BaAl<sub>4</sub>O<sub>7</sub> in C2/c by ML-HSE06 -> electronic dielectric constant 2.68
NaZnVO<sub>4</sub> in Cmcm by ML-r2SCAN -> electronic dielectric constant 3.57
Mg<sub>2</sub>ZnSeO<sub>6</sub> in C2 by ML-r2SCAN -> electronic dielectric constant 3.47
Na<sub>8</sub>Si<sub>3</sub>Ni<sub>3</sub>O<sub>13</sub> in P3m1 by ML-r2SCAN+U and HSE06 -> electronic dielectric constant 2.68